Approximate values: calculated results with some random noise added.

If you need the ΔSBH for electrons for P for Si in plane 3 (site 1, with 2 Ge and 2 Si as neighbours) at a contact of amorphous Ti0.50(Si,Ge)0.50 on Si0.5Ge0.5, sample 1, approximate r2SCAN (VASP, unrelaxed) gives -0.67 eV.
Estimated ΔSBH for electrons for an amorphous Ti0.50Si0.50 contact on Si (wide sample 6) with In in place of the Si atom at site 10 in the film (adjacent to 5 Ti and 3 Si) (approximate r2SCAN (Ansatz, unrelaxed, spin orbit: False)): about 0.02 eV.
We report the approximate r2SCAN (VASP, relaxed) ΔSBH for electrons for substitutional P on Si site 2 (2 Ti, 2 Ge and 2 Si neighbors) in plane 1 of the amorphous Ti0.33(Si,Ge)0.67/Si0.5Ge0.5 interface (sample 4) as about 0.0 eV.
Approximate r2SCAN (VASP, relaxed) | B for Si in plane 3 (site 1, with 4 Si as neighbours) at a contact of amorphous Co0.50Si0.50 on Si, sample 3 | ΔSBH for electrons | 0.39 eV
Evaluating the ΔSBH for electrons for Ga_Ge at film site 10 of the a-Ti0.50(Si,Ge)0.50/Si0.5Ge0.5 contact (8-fold Ti coordination, sample 17) with approximate r2SCAN (Ansatz, unrelaxed, k points: 4) gives about 0.00 eV.
The predicted ΔSBH for electrons for Ga substituting for Si on the film side of the interface between Si and amorphous Ti0.50Si0.50 (sample 6, site 1, coordinated by 2 Ti and 4 Si), using approximate r2SCAN (Ansatz, on VASP's structure), is about -0.03 eV.
If approximate r2SCAN (Ansatz, on VASP's structure) is used for Al for Si in plane 3 (site 1, with 2 Ge and 2 Si as neighbours) at a contact of amorphous Ti0.50(Si,Ge)0.50 on Si0.5Ge0.5, sample 3, the resulting ΔSBH for electrons is 0.25 eV.
We consider the As-for-Si substitution at plane 5, site 1 (4-fold coordinated by Si) in a-Ti0.50Si0.50-on-Si contact sample 11, for which the approximate r2SCAN (VASP, relaxed) ΔSBH for electrons is -0.6 eV.
For the ΔSBH for electrons of substitutional In on Si site 1 (3 Ti, 2 Ge and 1 Si neighbors) in plane 1 of the amorphous Ti0.62(Si,Ge)0.38/Si0.5Ge0.5 interface (sample 3), approximate r2SCAN (Ansatz, on VASP's structure, k points: 4, spin orbit: False) yields -0.02 eV.
